ML estimates (not simulated directly)

When V5Se8 (P6_3/mmc, #194) is calculated with ML-HSE, the predicted bandgap is 0.1 eV.